Estimates from a network trained on simulations for materials that may not exist

* ScZr3B (space group Pm-3m), (111) surface: ML-r²SCAN surface energy γ 1.91 J m-2
* YFe3(BO3)4 (space group R32): ML-HSE ion-clamped dielectric constant 3.86
* LiAl (space group I41/amd), (103) surface: ML-r²SCAN workfunction 3.65 eV
* CsCuO (1 0 0) (space group No. 63): ML-r²SCAN+U surface energy γ 0.24 J m-2
* F6LiNaPd (space group No. 102): ML-r²SCAN bulk modulus K 47.8 GPa
* amorphous Sb71Mg29 oxynitride with 21% N: ML-r²SCAN (remark: a learned potential made the glass) energy of formation -1.67 eV atom⁻¹
* BaPb2Se3 (space group No. 71): ML-r²SCAN+rVV10 estimated band gap 1.59 eV
* aluminum (100) (Fm-3m) contact to sodium magnesium fluoride (010) (Pnma): ML-r²SCAN+rVV10 with HSE06 band edges (remark: this method failed a lab check) φBn 2.94 eV